Formula  Symmetry  Method  Remark  Result
(001) Na2Hf7N10 surface  C2/m, monoclinic  ML-r2SCAN  -  ionization potential 2.38 eV
crystalline BiN electrode on a-ZrO2, with 7 interfacial O atoms per nm²  -  ML-r2SCAN  a learned potential made the glass; this method failed a lab check  effective gate work function φm,eff 4.84 eV